ML estimates for materials that may not exist (not simulated directly).

crystal & space group & case & functional & remark & (1+/0) donor level above the valence band [eV] \\
\hline
BaMg2P2 & P-3m1 & Ge on P's site & ML-r2SCAN+rVV10 with HSE06 band edges & further charges may be stable & 0.27 \\
Ba2ZrO4 & I4/mmm & Cl on O's site & ML-HSE & further charges may be stable & 4.66 \\
barium indium antimonide Ba3In2Sb4 & #144 & point defect Sb_i & ML-r2SCAN+rVV10 with HSE06 band edges & further charges may be stable & 0.32 \\
tungsten molybdenum selenide WMoSe4 & #35 & point defect At_Se & ML-HSE & further charges may be stable & 1.11 \\
gallium aluminum nitride GaAl3N4 & #6 & point defect N_Al & ML-HSE & further charges may be stable & 2.26 \\
magnesium indium tungsten oxide MgIn2WO7 & #15 & point defect Nb_W & ML-DD-RSH-CAM & further charges may be stable & 1.53 \\
Cu2HgSiSe4 & P21 & Mg on Cu's site & ML-r2SCAN with HSE06 band edges & further charges may be stable & 1.07 \\
C10H7N3O & #2 & point defect V_O & ML-r2SCAN with HSE06 band edges & further charges may be stable & 0.44 \\
barium trisulfide (BaS3) & #113 & point defect Cl_S & ML-HSE & further charges may be stable & 0.58 \\
C6H7TeO2S & #7 & point defect V_H & ML-r2SCAN+rVV10 with HSE06 band edges & further charges may be stable & 0.39 \\
V2O5 & C2/m & Mn on V's site & ML-HSE & further charges may be stable & 0.91 \\
KAl2O2N & Amm2 & Cl on O's site & ML-HSE & further charges may be stable & 4.37 \\
lead(II) oxide (PbO) & #57 & point defect Bi_Pb & ML-HSE & further charges may be stable & 2.94 \\
barium yttrium fluoride BaYF5 & #15 & point defect Sr_Ba & ML-HSE & further charges may be stable & 1.96 \\
AgCuCdSiS4 & I-4 & Ti on Cu's site & ML-HSE & further charges may be stable & 1.93 \\
Au2O(SeO3)2 & #32 & point defect Co_Au & ML-HSE & further charges may be stable & 0.13 \\
silver indium selenide (AgInSe2) & #122 & point defect Ag_i & ML-r2SCAN+rVV10 with HSE06 band edges & further charges may be stable & 0.89 \\
chalcopyrite GaInAs2 & - & point defect As_Ga & ML-r2SCAN+rVV10 with HSE06 band edges & further charges may be stable & 0.65 \\
ScAsS3 & #62 & point defect F_S & ML-r2SCAN+rVV10 with HSE06 band edges & further charges may be stable & 1.34 \\
zinc-blende aluminum nitride & - & point defect O_N & ML-r2SCAN with HSE06 band edges & further charges may be stable & 4.46 \\
NiGeO3 & #148 & point defect Ge_i & ML-r2SCAN with HSE06 band edges & further charges may be stable & 3.73 \\
cadmium zinc sulfide CdZnS2 & #33 & point defect Ho_Cd & ML-r2SCAN with HSE06 band edges & further charges may be stable; 4f levels left out & 2.67 \\
TiCO4 & #65 & substitutional vanadium impurity at the titanium site & ML-r2SCAN with HSE06 band edges & further charges may be stable & 1.32 \\
beryllium tin arsenide BeSnAs2 & #122 & point defect As_Be & ML-DD-RSH-CAM & further charges may be stable & 1.08 \\